Surrogate-model predictions

1. polar orthorhombic HfO2 (space group Pca21, No. 29), Ti-Mo pair (Ti_{Hf}–Mo_{Hf}): ML-HSE06 (remark: shallow levels aren't counted) transition level ε(−2/−3) measured from the VBM 5.3 eV
2. 4H-SiC, F-B pair (F_{C}–B_{Si}): ML-predicted HSE06 (remark: shallow levels aren't counted) transition level ε(+1/0) measured down from the CBM 1.24 eV